crystal; method; remark; electron barrier [eV]
GdNbO₄ (010) (C2/c) contacted by TaRu (110) (P4/mmm); ML-r2SCAN+rVV10 with HSE06 band edges; "this method failed a lab check; 4f levels left out"; 0.77
CsBr (110) (Pm3̄m) contacted by MnIr (101) (P4/mmm); ML-r2SCAN+rVV10 with HSE06 band edges; this method failed a lab check; 2.17
P63/mmc Hf(0001) on R3c BiAlO3(11-20); ML-r2SCAN+rVV10 with HSE06 band edges; this method failed a lab check; 0.65
Zn₂SnO₄ (010) (Imma) [spinel (110)] contacted by IrO₂ (110) (P4₂/mnm); ML-r2SCAN+rVV10 with HSE06 band edges; this method failed a lab check; 0.99
ZrSiO₄ (100) (I4₁/amd) contacted by HfSiS (001) (P4/nmm); ML-r2SCAN+rVV10 with HSE06 band edges; this method failed a lab check; 2.02
Cu₂SnS₃ (010) (Cc) contacted by IrO₂ (110) (P4₂/mnm); ML-r2SCAN+rVV10 with HSE06 band edges; this method failed a lab check; -0.03
CaSnO₃ (0001) (R3̄) contacted by YH₂ (111) (Fm3̄m); ML-r2SCAN+rVV10 with HSE06 band edges; this method failed a lab check; 0.05
4H SiC (112̄0) contacted by Bi₂Ir₂O₇ (100) (Fd3̄m); ML-r2SCAN+rVV10 with HSE06 band edges; this method failed a lab check; 2.08